Machine-learning estimates, not calculations

Calculations on the Li_i-O_i complex in GaSb-I with ML-HSE06 yield a binding energy (attraction positive) for Li_i(+1) + O_i(0) → Li_i–O_i(+1) of 0.27 eV.

With ML-HSE06, we obtain for a complex of Li at a Ga site and a K atom at an interstitial site in CuAu-type InGaAs2 (an ordered alloy) a defect-pair binding energy for Li_Ga(-2) + K_i(+1) → Li_Ga–K_i(-1) of 0.84 eV.

Calculations on one Hf atom in place of a host Zn atom paired with I substituting for O at nearest-neighbour distance in wurtzite ZnO (P63mc) with ML-HSE06 yield an energy lowering upon pairing, Hf_Zn(+2) + I_O(+1) → Hf_Zn–I_O(+3) of -1.15 eV.

Calculations on the Ag_B-Si_B complex in h-BN (P63/mmc) with surrogate HSE06 yield a complex binding energy for total charge +1 of 0.82 eV.

Calculations on the Cd_Hf-H_i complex in polar orthorhombic HfO2 with surrogate HSE06 yield a binding energy (positive if they attract) (Cd_Hf(0) + H_i(+1) → Cd_Hf–H_i(+1)) of 0.47 eV.

Calculations on a nearest-neighbor pair of substitutional Y on the Al sublattice and a Hf atom occupying an Al site in α-Al2O3 with ML-estimated HSE06 yield a binding energy of the pair in charge state +2 of -0.1 eV.

With ML-estimated HSE06, we obtain for Nb at a site normally held by Si immediately neighbouring Nb occupying one Si site in zircon-type ZrSiO4 a neutral-state association energy of 0.59 eV.

With surrogate HSE06, we obtain for substitutional Bi on the C sublattice next to O on the C site in 4H-SiC (P63mc) a binding energy (attraction positive) for Bi_C(+1) + O_C(+2) → Bi_C–O_C(+3) of -0.34 eV.

Calculations on Sn on Si's site next to interstitial H in β-Si3N4 with estimated HSE06 yield a defect-pair binding energy for Sn_Si(-2) + H_i(-1) → Sn_Si–H_i(-3) of -0.71 eV.

With estimated HSE06, we obtain for substitutional W on the Zr site next to Be occupying one Zr site in monoclinic ZrO2 (P21/c) a binding energy of the pair in charge state -3 of -0.14 eV.

With estimated HSE06, we obtain for S occupying one Ge site adjacent to a single N interstitial in SiGe, ordered as zinc blende (the real alloy is random) a binding energy (attraction positive) for S_Ge(0) + N_i(-1) → S_Ge–N_i(-1) of 1.02 eV.

With ML-estimated HSE06, we obtain for a complex of a F_O substitution and an extra, interstitial N atom in bixbyite In2O3 a fixed-charge binding energy (q = +3) of -0.73 eV.

Calculations on the Cu_C-P_C complex in diamond (C) with ML-estimated HSE06 yield a binding energy of the pair in charge state 0 of 2.38 eV.

With ML-predicted HSE06, we obtain for a nearest-neighbor pair of a K atom at an interstitial site and Be on the Si site in α-quartz SiO2 (P3221) a binding energy associated with Be_Si(-1) + K_i(+1) → Be_Si–K_i(0) of 1.9 eV.

With ML-predicted HSE06, we obtain for a nearest-neighbor pair of gold on the silicon site and gold substituting for silicon in silicon a binding energy (positive if they attract) (between neutral defects) of 1.57 eV.

With ML-estimated HSE06, we obtain for the C_P-Mn_In complex in zinc-blende InP a binding energy for all-neutral constituents of 0.7 eV.

With ML-HSE06, we obtain for a vacancy of As next to interstitial Li in zinc-blende GaAs a binding energy (positive if they attract) (v_As(+1) + Li_i(+1) → v_As–Li_i(+2)) of 0.24 eV.

Calculations on the Sr_Ga substitutional defect and an extra Cl atom between lattice sites on neighbouring sites in wurtzite GaN with ML-HSE06 yield a binding energy when E_F lies at mid-gap of 0.99 eV.

With ML-predicted HSE06, we obtain for the first-neighbour pair formed by Ca on the La sublattice and Be at a site normally held by La in A-La2O3 a neutral binding energy of 0.8 eV.

Calculations on substitutional tantalum on the gallium sublattice beside substitutional sulfur on the oxygen sublattice in β-Ga2O3 with estimated HSE06 yield a binding energy (positive if they attract) (Fermi level at the host's own trapped hole's level) of -2.12 eV.

With estimated HSE06, we obtain for an As_Zn substitution next to nitrogen in place of one sulfur atom in zinc-blende ZnS (F-43m) a defect-pair binding energy for As_Zn(0) + N_S(-1) → As_Zn–N_S(-1) of 0.58 eV.

Calculations on a complex of iodine substituting for oxygen and a hydrogen atom at an interstitial site in α-SnO (P4/nmm) with estimated HSE06 yield a neutral-state association energy of -0.09 eV.

With ML-HSE06, we obtain for La on Al's site next to interstitial K in wurtzite AlN a complex binding energy for total charge +2 of -0.04 eV.

Calculations on Re on Mo's site next to Sb on Mo's site in 2H-MoS2 (P63/mmc) with ML-predicted HSE06 yield a binding energy with the Fermi level at mid-gap of 0.36 eV.